These calculated values have been blurred a little, so none is exact.

Result for a defect pair of a F-on-S substitution and a vacancy on the Mo sublattice in molybdenite (MoS2) (P6_3/mmc), approximate HSE06 level, binding energy (positive if they attract) (between neutral defects): about 2.7 eV.
In this work, the segregation energy per defect for a (20-23) grain boundary in Ru with C in hole 3 and S for its roomy atom and its tight atom taken out at the approximate r2SCAN level is -1.4 eV.
For interstitial O diffusion in bulk 2H-WSe2 (P6_3/mmc, neutral), we find the approximate r2SCAN upper bound on the migration barrier (in all three dimensions) to be 2.80 eV.
Question: For Bi on Si's site next to C on Si's site in diamond cubic Si (Fd-3m), what is the lowest energy found relative to the nearest pair (charge +1, 5.45 Å apart) in approximate r2SCAN? Answer: about -0.15 eV.
Evaluating the migration barrier (in all three dimensions) for C migration by the interstitial mechanism in BAs (F-43m, zinc-blende, charge 0, unpaired electrons: 2) (remark: If the spin changes on the way, to 0 unpaired electrons, the barrier in r2SCAN could be as low as 0.84 eV; If the spin changes on the way, to 0 unpaired electrons, the barrier in HSE06 could be as low as 0.78 eV) with approximate HSE06 gives 1.0 eV.
Density functional theory with approximate r2SCAN puts the free energy of segregation to grain boundaries for selenium in hexagonal close-packed cobalt at 600 K at about -0.46 eV.
With approximate r2SCAN, the energy relative to the main interface site (in place of N, in the interior of Al0.25Ga0.75N) for P incorporated on the N sublattice at the Al0.25Ga0.75N-on-GaN(0001) interface (impurity sheet density 2.85×10¹⁴ cm⁻²) is about 0.3 eV.
Applied to S on Si's site next to interstitial Ni in diamond cubic Si (Fd-3m), approximate HSE06 gives the transition level below conduction band (+1/0) as about 0.72 eV.
Modelling P for Si in plane 2 (site 1, with 4 Si as neighbours) at a contact of amorphous Co0.50Si0.50 on Si, sample 2 with approximate HSE06+SOC, one finds that the segregation energy from the bulk is about -1.08 eV.
Evaluating the migration barrier (along [0 1 0]) for interstitial Li diffusion in β-Ga2O3 (C2/m, +1 charge state) with approximate r2SCAN gives about 0.1 eV.
The table lists the approximate r2SCAN upper bound on the migration barrier (in all three dimensions) for migration of the C(O)–V(O) pair in monoclinic ZrO2 (P2_1/c, neutral) as about 2.9 eV.
Turning to a ZnS0.25Se0.4375Te0.3125/ZnS0.375Se0.3125Te0.3125 heterostructure on a (001) GaAs substrate, the approximate HSE06+SOC hole barrier from the first layer into the second amounts to 0.0 eV.
The entry for Zr on Si's site next to a vacancy of O in α-quartz SiO2 (P3221) (remark: Zr_Si–v_O(+2) may not be converged) records the approximate r2SCAN transition level above valence band (+2/0) as 2.4 eV.
For a defect pair of a F-on-O substitution and a vacancy on the O sublattice in hexagonal GeO2, we find the approximate HSE06 binding energy (positive if they attract) (between neutral defects) to be 0.5 eV.
Checked the approximate r2SCAN metastable transition level above valence band (0/-1) for N on O's site next to interstitial Cu in monoclinic HfO2 (P21/c) and got 5.08 eV.
We consider Ni in hcp Co at 700 K, for which the approximate r2SCAN free energy of segregation to grain boundaries is 0.18 eV.
The approximate HSE06 number for the binding energy (positive if they attract) (H_i(-1) + H_i(-1) → H_i–H_i(-2)) of a defect pair of a H interstitial and a H interstitial in theta-Al2O3 is about -0.35 eV.
Method: approximate r2SCAN; property: unrelaxed work of separation; structure: a Cr3Mn gate on a-SiO2 (remark: a learned potential made the glass); value: 2.61 J/m².
